Estimates, from a fitted model

# ML-estimated mean atomic volume [Å³/atom]
As2 Cs1 Ga1 O11 Zn4 = 14.57
K2 Ta4 Te11 = 31.4
La1 Na1 O12 P4 = 13.16
Rb4 S4 Zr1 = 34.0
NaSrP = 25.5